{"compound": "La3VBi", "space_group": "I4/mcm", "method": "ML-r2SCAN+rVV10", "plasma energy ħω_p [eV]": 2.00}
{"compound": "Al13Ga3Sb3P15", "space_group": "#9", "method": "ML-r2SCAN+rVV10", "shear modulus of elasticity [GPa]": 44.8}